A fitted model's guesses for possibly hypothetical materials.

With ML-r²SCAN+rVV10 with HSE06 band edges, we obtain for the interface between CuZn(110) and LaInO<sub>3</sub>(010) (orthorhombic perovskite type) an n-type barrier height of 1.89 eV.

Calculations on C<sub>13</sub>H<sub>19</sub>NO<sub>3</sub> (P2<sub>1</sub>) with ML-r²SCAN+U (remark: without LO-TO splitting) yield a highest optical phonon frequency at Γ of 3169 cm-1.

Calculations on Ru(0001) on W2B(101) (CuAl2 structure) with ML-r²SCAN+rVV10 (remark: this method failed a lab check) yield an interfacial work of separation of 5.51 J/m².

Calculations on a (101)-oriented In<sub>3</sub>KS<sub>5</sub> surface (P2/m) with ML-r2SCAN yield an E<sub>surf</sub> of 0.35 J/m².

With ML-r²SCAN+rVV10, we obtain for amorphous Ga<sub>0.31</sub>In<sub>0.22</sub>Te<sub>0.47</sub> (remark: a learned potential made the glass) an elastic modulus of 35.9 GPa.

With ML-r²SCAN+rVV10, we obtain for C<sub>17</sub>H<sub>15</sub>NO<sub>3</sub> (P-1) a ΔH<sub>f</sub> of -0.16 eV/atom.

Calculations on WTe<sub>2</sub>(001)/tetragonal BaTiO<sub>3</sub>(100) with ML-r²SCAN+rVV10 with HSE06 band edges (remark: this method failed a lab check) yield an n-type barrier height of 1.11 eV.

With ML-r2SCAN, we obtain for the W host with Cd solute at T = 450 K a ΔG<sub>seg</sub> (bulk → GB) of -1.47 eV.

Calculations on an isolated Nb solute atom in Ir (P6<sub>3</sub>/mmc) with ML-r2SCAN yield a solution energy relative to the elemental solute of -2.20 eV.

Calculations on amorphous Y<sub>0.44</sub>Hf<sub>0.42</sub>Zr<sub>0.14</sub>O<sub>1.78</sub> with ML-r²SCAN+rVV10 (remark: a learned potential made the glass) yield a dens. of 7.08 g/cm3.

Calculations on NiAs(10-10)/trigonal La<sub>2</sub>O<sub>3</sub>(0001) with ML-r²SCAN+rVV10 with HSE06 band edges (remark: this method failed a lab check) yield an n-type barrier height of 2.71 eV.

With ML-r2SCAN, we obtain for a (01-15)-oriented Sb<sub>3</sub>Sc<sub>4</sub>Se surface (R-3m) an E<sub>vac</sub> − E<sub>F</sub> of 3.81 eV.